Estimates for ideal, clean interfaces

According to surrogate r2SCAN+rVV10, orthorhombic ScAlN₂(100) [wurtzite (11-20)] covered by high-temperature hexagonal barium aluminate (0001) has a separation work of 2.29 J m-2.
At the surrogate r2SCAN+rVV10 level, the tantalum disilicide (101̄1) (C40 type)/iron(110) interface (remark: this method has passed no lab check, and failed one on pairs that react) shows an ideal work of separation (W_sep) of 4.11 J m-2.
According to surrogate r2SCAN+rVV10, face-centered cubic thorium(100) covered by orthorhombic dinickel silicide (100) has a separation work of 3.93 J m-2.
According to surrogate r2SCAN+rVV10, cubic cesium hexachloroplumbate(IV) (100) covered by fcc copper(110) (remark: this method failed a lab check: work of separation) has a separation work of 0.4 J m-2.
At the surrogate r2SCAN+rVV10 level, Fd-3m NdMg2(111) on P63/mmc Ru(10-10) shows a separation work of 3.79 J m-2.
According to surrogate r2SCAN+rVV10, ε-GaSe(0001) covered by orthorhombic yttrium monosilicide (010) (remark: this method failed a lab check: work of separation) has a separation work of 0.84 J m-2.
According to surrogate r2SCAN+rVV10, the ruthenium monosilicide (110) (caesium chloride type)/CuPd(110) interface (remark: this method has passed no lab check, and failed one on pairs that react) has an ideal work of separation (W_sep) of 3.67 J m-2.
At the surrogate r2SCAN+rVV10 level, orthorhombic V₂B₃(111) covered by hexagonal lanthanum(0001) shows a separation work of 3.13 J m-2.
According to surrogate r2SCAN+rVV10, cubic calcium sulfide (100) covered by tetragonal titanium aluminide (001) (remark: this method failed a lab check: work of separation) has a separation work of 1.5 J m-2.
According to surrogate r2SCAN+rVV10, high-temperature barium germanate (001) covered by hexagonal SrIn₂P₂(0001) has a separation work of 0.59 J m-2.
At the surrogate r2SCAN+rVV10 level, body-centered cubic radium(110) covered by B2 thorium monotelluride (100) shows a separation work of 1.22 J m-2.
At the surrogate r2SCAN+rVV10 level, CsCl-type YbPd(110) covered by cubic scandium trialuminide (110) shows a separation work of 2.41 J m-2.
At the surrogate r2SCAN+rVV10 level, tetragonal Ti₄O₅(001) covered by tetragonal TaMoN(001) shows a separation work of 1.52 J m-2.
According to surrogate r2SCAN+rVV10, fcc copper(111) covered by hexagonal Hf₅Ge₃(101̄1) has a separation work of 2.98 J m-2.
At the surrogate r2SCAN+rVV10 level, orthorhombic Ca₃GeO(011) covered by cubic PtAl(111) (remark: this method failed a lab check: work of separation) shows a separation work of 2.86 J m-2.
At the surrogate r2SCAN+rVV10 level, P-31c Ti6O(0001) on P-3m1 TiSe2(0001) shows a separation work of 2.73 J m-2.
At the surrogate r2SCAN+rVV10 level, orthorhombic osmium diphosphide (010) covered by tetragonal Hf₃Si₂(100) (remark: this method failed a lab check: work of separation) shows a separation work of 3.35 J m-2.
At the surrogate r2SCAN+rVV10 level, the lead fluoride (111) (fluorite type)/Pt₃Sn(111) interface (remark: this method failed a lab check: a work of adhesion's change between two substrates) shows an ideal work of separation (W_sep) of 0.73 J m-2.
According to surrogate r2SCAN+rVV10, rhombohedral Pt₃Te₄(0001) covered by monoclinic hafnium tritelluride (001) has a separation work of 0.36 J m-2.
According to surrogate r2SCAN+rVV10, orthorhombic silicon diselenide (010) covered by tetragonal Cu₂HgSiTe₄(001) has a separation work of 0.43 J m-2.
According to surrogate r2SCAN+rVV10, the Zr-terminated strontium zirconate (010) (orthorhombic perovskite type)/rhodium(111) interface (remark: this method failed a lab check: a work of adhesion's change between two substrates) has an ideal work of separation (W_sep) of 1.64 J m-2.
At the surrogate r2SCAN+rVV10 level, P-421c Pd4S(110) on Pm-3m Ti3InN(100) shows a separation work of 3.96 J m-2.
According to surrogate r2SCAN+rVV10, the Si-terminated ruthenium monosilicide (111) (caesium chloride type)/iron(110) interface (remark: this method has passed no lab check, and failed one on pairs that react) has an ideal work of separation (W_sep) of 3.92 J m-2.
According to surrogate r2SCAN+rVV10, B1 terbium monotelluride (100) covered by tetragonal molybdenum monoboride (001) has a separation work of 1.92 J m-2.
At the surrogate r2SCAN+rVV10 level, P-3m1 NiTe2(0001) on Fm-3m PbTe(100) (remark: this method failed a lab check: work of separation) shows a separation work of 0.44 J m-2.
According to surrogate r2SCAN+rVV10, cubic beryllium sulfide (110) covered by rhombohedral KErS₂(101̄4) has a separation work of 0.38 J m-2.
At the surrogate r2SCAN+rVV10 level, t-HfO₂(100) covered by face-centered cubic palladium(100) (remark: this method failed a lab check: work of separation) shows a separation work of 1.46 J m-2.
According to surrogate r2SCAN+rVV10, cubic AuZn(110) covered by hexagonal yttrium disilicide (101̄0) has a separation work of 2.02 J m-2.
At the surrogate r2SCAN+rVV10 level, orthorhombic Te₂SO₇(010) covered by L12 TmIn₃(100) (remark: this method failed a lab check: work of separation) shows a separation work of 1.17 J m-2.
According to surrogate r2SCAN+rVV10, tetragonal niobium arsenide (103) covered by cubic trivanadium silicide (100) has a separation work of 3.05 J m-2.
At the surrogate r2SCAN+rVV10 level, orthorhombic Rb₂Se₃(010) covered by monoclinic hafnium triselenide (101) shows a separation work of 0.33 J m-2.
According to surrogate r2SCAN+rVV10, chalcopyrite silver gallium telluride (110) covered by CsCl-type YAg(100) (remark: this method failed a lab check: work of separation) has a separation work of 2.3 J m-2.